# Output of a DFT surrogate (not first-principles results)

cubic Ta3FeNi2BiI2 [F-43m, no. 216]
functional: ML-r2SCAN+rVV10
estimated band gap: 0.52 eV

LaPd2CuZn2 [Cmmm]
functional: ML-r2SCAN
resistivity at 300 K: 17.9 μΩ cm